Crystal & Space group & Theory & Remark & Result \\
\hline
amorphous Si39B31Se30 oxide & - & ML-DFT (r2SCAN) & a learned potential made the glass & static relative permittivity 5.0 \\
GeTeO5 & P21 & ML-DFT (r2SCAN) & without LO-TO splitting & top zone-centre optical mode 928 cm^-1 \\
Ca3Sr9Bi4Br12 (20-1) surface & C2 & ML-DFT (r2SCAN) & - & specific surface energy 0.3 J m-2 \\
MgTiZr2N4 & P4mm & ML-DFT (r2SCAN) & - & E_f -1.8 eV atom⁻¹ \\